Output of a DFT surrogate for materials that may not exist (not first-principles results)

crystal; space group; theory; result
CaGa4O7 (calcium gallium oxide); #15; ML-DFT (r2SCAN); electronic permittivity 3.15
PtGeO; P213; ML-DFT (r2SCAN); electronic permittivity by r2SCAN 15.7
VSeF3; P21/c; ML-r2SCAN+U and HSE06; electronic permittivity 3.83
MgMnScS4; C2/c; ML-DFT (r2SCAN); electronic permittivity 7.69
BaSrCa4S3O3; #129; ML-DFT (r2SCAN); electronic permittivity 4.21
KAlSi4O10; #13; ML-hybrid DFT (HSE06); electronic permittivity 2.24
NaSmSe2; R-3m; ML-DFT (r2SCAN); electronic permittivity by r2SCAN 5.59
La6ZnGe2S14; P3; ML-DFT (r2SCAN); electronic permittivity 6.57